| formula | space group | theory | result |
|---|---|---|---|
| Zn<sub>3</sub>MgSi<sub>2</sub> | P6<sub>3</sub>/mmc, No. 194 | ML-r2SCAN, quasi-harmonic to first order | direction-averaged linear expansion coefficient α<sub>L</sub>(300 K) computed with the r2SCAN functional 20 10⁻⁶/K |
| Zr<sub>2</sub>TmN<sub>4</sub> | Cmcm, No. 63 | ML-r2SCAN, quasi-harmonic to first order | direction-averaged linear expansion coefficient α<sub>L</sub>(300 K) computed with the r2SCAN functional 8 10⁻⁶/K |
| SeGe2 | I4/mmm | ML-r²SCAN | average linear thermal expansion coefficient at 300 K 18 10⁻⁶/K |
| LiMg2AsTe2 | I-4m2 | ML-r2SCAN+rVV10 | average linear thermal expansion coefficient at 300 K 8 10⁻⁶/K |
| Ca8Al2Bi | Immm, #71 | ML-r2SCAN+rVV10 | average linear thermal expansion coefficient at 300 K 17 10⁻⁶/K |
| MgSiN<sub>2</sub> | I-42d, No. 122 | ML-r²SCAN | average linear thermal expansion coefficient at 300 K 4 10⁻⁶/K |
| PdRhMn<sub>2</sub> | Cmmm, No. 65 | ML-r²SCAN | average linear thermal expansion coefficient at 300 K 12 10⁻⁶/K |
| Mn<sub>2</sub>AgSe<sub>4</sub> | Fd-3m, No. 227 | ML-r2SCAN+rVV10, quasi-harmonic to first order | direction-averaged linear expansion coefficient α<sub>L</sub>(300 K) computed with the r2SCAN functional 11 10⁻⁶/K |
| Ti<sub>7</sub>Ge | P-6m2, No. 187 | ML-r2SCAN, quasi-harmonic to first order | direction-averaged linear expansion coefficient α<sub>L</sub>(300 K) computed with the r2SCAN functional 9 10⁻⁶/K |
| BiSn<sub>2</sub>Mg | Ibam, No. 72 | ML-r2SCAN+rVV10, quasi-harmonic to first order | direction-averaged linear expansion coefficient α<sub>L</sub>(300 K) computed with the r2SCAN functional 19 10⁻⁶/K |
| Ti<sub>8</sub>S<sub>3</sub>N<sub>2</sub>O<sub>3</sub> | Pm-3m, No. 221 | ML-r²SCAN | average linear thermal expansion coefficient at 300 K 10 10⁻⁶/K |
| YbZn2As2 | I-42d | ML-r²SCAN | average linear thermal expansion coefficient at 300 K 15 10⁻⁶/K |
| SmHf<sub>2</sub>S<sub>4</sub> | Fd-3m, No. 227 | ML-r2SCAN, quasi-harmonic to first order | direction-averaged linear expansion coefficient α<sub>L</sub>(300 K) computed with the r2SCAN functional 8 10⁻⁶/K |
| Mo<sub>2</sub>Cr<sub>4</sub>HfSe<sub>2</sub>O<sub>18</sub> | P4<sub>1</sub>22, No. 91 | ML-r²SCAN | average linear thermal expansion coefficient at 300 K 5 10⁻⁶/K |
| AlB2-type CaB<sub>2</sub> | - | ML-r²SCAN | average linear thermal expansion coefficient at 300 K 9 10⁻⁶/K |
| Ag<sub>6</sub>Mg<sub>6</sub>La | Immm, No. 71 | ML-r²SCAN | average linear thermal expansion coefficient at 300 K 18 10⁻⁶/K |